WMgBa₂O₆ (Fm-3m), N-for-O substitution, in the growth that favours it most by ML-r2SCAN with HSE06 band edges (remark: further charges may be stable) => formation energy with Fermi level in mid gap 1.71 eV
AlAgTe₂ (Ibam) by ML-r2SCAN+rVV10 => estimated band gap 1.08 eV
MoTc2Si (P4/mmm) by ML-GGA-PBEsol => shear modulus 109 GPa
BeBa₂Sb₂ (Ibam), Ba self-interstitial, in the growth that favours it most by ML-r2SCAN+rVV10 with HSE06 band edges (remark: further charges may be stable) => formation energy with Fermi level in mid gap 2.92 eV